Estimated by a model fitted to DFT

estimated DFT-HSE06 run on gallium(III) arsenide, C_Ga–Te_As complex finished: complex binding energy (C_Ga (q = +1) + Te_As (q = +1) -> (C_Ga–Te_As) (q = +2), isolated defects minus complex) = -0.22 eV
ML-estimated DFT-HSE06 run on aluminum nitride, Ba_Al–Br_N complex finished: complex binding energy (EF at midgap, isolated defects minus complex) = 1.62 eV